Approximate values from a learned model for real and hypothetical materials (not calculations).

With ML-DFT (r2SCAN), we obtain for the (01-18) rhombohedral Ba2PaAmO6 surface in R-3m an E_vac − E_VBM of 2.99 eV. With ML-r²SCAN+rVV10, we obtain for the (110) orthorhombic Cu2MnHfS4 surface in Pmn21 an E_vac − E_VBM of 5.52 eV. Calculations on the (010) monoclinic Cs4P2O9 surface in C2/c with ML-DFT (r2SCAN) yield an E_vac − E_VBM of 4.47 eV. Calculations on the (111) monoclinic Ca2C2Te surface in C2/m with ML-DFT (r2SCAN) yield an E_vac − E_VBM of 4.68 eV. With ML-DFT (r2SCAN), we obtain for the (100) surface of Cr2VGaO6 in Pna21 an E_vac − E_VBM of 4.70 eV. With ML-r²SCAN+rVV10, we obtain for the (001) surface plane of orthorhombic zinc oxide (ZnO) in Pnma an E_vac − E_VBM of 5.76 eV. With ML-DFT (r2SCAN), we obtain for the (001) triclinic Sr2Cu4SO8 surface in P-1 an E_vac − E_VBM of 3.91 eV. Calculations on the (100) cubic In32P31N surface in P-43m with ML-r²SCAN+rVV10 yield an E_vac − E_VBM of 5.13 eV.